Calculated results with some random noise added

Crystal; Symmetry; Case; Theory; Remark; Result
wurtzite GaN; -; nearest-neighbour pair of C substituting for Ga and the In-on-Ga substitution; approximate HSE06; -; E(+1/0) − E_VBM 3.23 eV
β-Si3N4; -; Ge-on-Si substitution and the N vacancy on neighbouring sites; approximate HSE06; -; binding energy (positive if they attract) (between neutral defects) 1.1 eV
In2O3; Ia-3; interstitial hydrogen diffusion, bixbyite, charge +1; approximate HSE06; -; diffusion barrier (in all three dimensions) 1.17 eV
monoclinic ZrO2; -; nearest-neighbour configuration of the La-on-Zr substitution and substitutional Si on the Zr site; approximate HSE06; -; energy of the 0/-1 transition above the valence band top 0.73 eV
fcc Pt; -; He_int; approximate r2SCAN; -; activation energy for migration (in all three dimensions) 0.15 eV
wurtzite AlN; -; Be on Al's site next to interstitial H; approximate HSE06; -; reaction energy gain for Be_Al(-1) + H_i(-1) → Be_Al–H_i(-2) -0.12 eV
4H-SiC; -; B on Si's site next to C on Si's site; approximate HSE06; -; binding energy for B_Si(-1) + C_Si(0) → B_Si–C_Si(-1) 0.04 eV
cuprite Cu2O; -; Mg on Cu's site next to interstitial H; approximate HSE06; the host may rearrange around Mg_Cu–H_i(+1); binding energy associated with Mg_Cu(+1) + H_i(0) → Mg_Cu–H_i(+1) 0.36 eV
ZnO; -; vacancy-mediated Al_Zn (V_Zn partner) [-1], wurtzite; approximate r2SCAN; -; rate-limiting migration barrier (within the (0 0 1) plane) 1.42 eV
crystalline InGaZnO4, with Ga and Zn ordered in rows; -; 1NN complex of the Li-on-Zn substitution with the Ga vacancy; approximate HSE06; "Li_Zn–v_Ga(-3) can rearrange into a lower defect; Li_Zn–v_Ga can rearrange into a lower defect; v_Ga(-2) can rearrange into a lower defect; v_Ga can rearrange into a lower defect"; reaction energy gain for Li_Zn(-1) + v_Ga(-2) → Li_Zn–v_Ga(-3) -0.47 eV
cubic Y2O3; Ia-3; nearest-neighbour pair of Ge substituting for Y and a single Ge atom replacing Y; approximate HSE06; -; binding energy for Ge_Y(+1) + Ge_Y(+1) → Ge_Y–Ge_Y(+2) 0.13 eV
rock-salt MgO; -; substitutional N on the O sublattice; approximate HSE06; N_O(+4) may not be converged; +4/+3 level relative to the VBM 0.59 eV